Surrogate-model predictions

{"compound": "P4/nmm ZrSiS(001) on I-42m Zr3GeO8(001)", "method": "estimated r²SCAN+rVV10", "remark": "this method failed a lab check: work of separation", "work per unit area to separate the interface into two free surfaces [J m-2]": 1.67}
{"compound": "trigonal MgBr₂(0001) deposited on rhombohedral YOF(0001)", "method": "estimated r²SCAN+rVV10", "work per unit area to separate the interface into two free surfaces [J m-2]": 0.29}
{"compound": "cubic BAs(110) deposited on trigonal ZrSe₂(0001)", "method": "estimated r²SCAN+rVV10", "work per unit area to separate the interface into two free surfaces [J m-2]": 0.31}
{"compound": "I4/mmm WSi2(110) on I4/mmm Gd2BiO2(103)", "method": "estimated r²SCAN+rVV10", "work per unit area to separate the interface into two free surfaces [J m-2]": 1.84}
{"compound": "orthorhombic PbCl₂(100) deposited on rhombohedral SrNiF₆(11-20)", "method": "estimated r²SCAN+rVV10", "work per unit area to separate the interface into two free surfaces [J m-2]": 0.39}
{"compound": "CsCl-type TbZn(111) deposited on cubic SrO(100)", "method": "estimated r²SCAN+rVV10", "remark": "this method failed a lab check: work of separation", "work per unit area to separate the interface into two free surfaces [J m-2]": 1.23}
{"compound": "La(001) on Al2O3(0001) (corundum structure)", "method": "estimated r²SCAN+rVV10", "remark": "this method failed a lab check: a work of adhesion's change between two substrates", "reversible work per unit area to separate the interface into two free surfaces [J m-2]": 1.79}
{"compound": "CsCl-type LiTl(100) deposited on tetragonal RuIn₃(101)", "method": "estimated r²SCAN+rVV10", "remark": "this method failed a lab check: work of separation", "work per unit area to separate the interface into two free surfaces [J m-2]": 1.48}
{"compound": "cubic ThN(100) deposited on scheelite-type CaZnF₄(001)", "method": "estimated r²SCAN+rVV10", "remark": "this method failed a lab check: work of separation", "work per unit area to separate the interface into two free surfaces [J m-2]": 1.51}
{"compound": "tetragonal CuAl₂(110) deposited on tetragonal Ba₂CaWO₆(001)", "method": "estimated r²SCAN+rVV10", "remark": "this method failed a lab check: work of separation", "work per unit area to separate the interface into two free surfaces [J m-2]": 1.59}
{"compound": "film of Sr(001) on IrSi(011) (MnP structure)", "method": "estimated r²SCAN+rVV10", "remark": "this method has passed no lab check, and failed one on pairs that react", "reversible work per unit area to separate the interface into two free surfaces [J m-2]": 2.24}
{"compound": "hexagonal Pt₂B(0001) deposited on trigonal ZrSe₂(0001)", "method": "estimated r²SCAN+rVV10", "remark": "this method failed a lab check: work of separation", "work per unit area to separate the interface into two free surfaces [J m-2]": 0.94}
{"compound": "fcc Au(100) deposited on tetragonal BaHI(001)", "method": "estimated r²SCAN+rVV10", "remark": "this method failed a lab check: work of separation", "work per unit area to separate the interface into two free surfaces [J m-2]": 0.54}
{"compound": "rhombohedral GeTe(11-20) deposited on orthorhombic InS(101)", "method": "estimated r²SCAN+rVV10", "work per unit area to separate the interface into two free surfaces [J m-2]": 0.44}
{"compound": "orthorhombic Co₂Si(101) deposited on cubic CsPbF₃(100)", "method": "estimated r²SCAN+rVV10", "remark": "this method failed a lab check: work of separation", "work per unit area to separate the interface into two free surfaces [J m-2]": 1.01}
{"compound": "hexagonal Co(0001) deposited on hexagonal Ti(0001)", "method": "estimated r²SCAN+rVV10", "work per unit area to separate the interface into two free surfaces [J m-2]": 5.15}
{"compound": "α-CdP₂(110) deposited on rhombohedral NaNO₃(10-11)", "method": "estimated r²SCAN+rVV10", "work per unit area to separate the interface into two free surfaces [J m-2]": 0.56}
{"compound": "hexagonal ScB₂(11-20) deposited on hexagonal HfB₂(10-11)", "method": "estimated r²SCAN+rVV10", "work per unit area to separate the interface into two free surfaces [J m-2]": 3.7}
{"compound": "fcc Co(111) deposited on hexagonal PrBr₃(10-10)", "method": "estimated r²SCAN+rVV10", "remark": "this method failed a lab check: work of separation", "work per unit area to separate the interface into two free surfaces [J m-2]": 0.58}
{"compound": "C15 YRh₂(111) deposited on CsCl-type NdHg(100)", "method": "estimated r²SCAN+rVV10", "work per unit area to separate the interface into two free surfaces [J m-2]": 3.3}
{"compound": "cubic Nb₃Pt(111) deposited on tetragonal Ni₃P(110)", "method": "estimated r²SCAN+rVV10", "work per unit area to separate the interface into two free surfaces [J m-2]": 3.94}
{"compound": "P63/mmc Tl(10-11) on Fm-3m LaSb(100)", "method": "estimated r²SCAN+rVV10", "work per unit area to separate the interface into two free surfaces [J m-2]": 0.85}
{"compound": "tetragonal Zr₃GeO₈(101) deposited on cubic Ar(100)", "method": "estimated r²SCAN+rVV10", "work per unit area to separate the interface into two free surfaces [J m-2]": 0.17}
{"compound": "cubic Sc₃InN(100) deposited on tetragonal SmSF(001)", "method": "estimated r²SCAN+rVV10", "remark": "this method failed a lab check: work of separation", "work per unit area to separate the interface into two free surfaces [J m-2]": 1.91}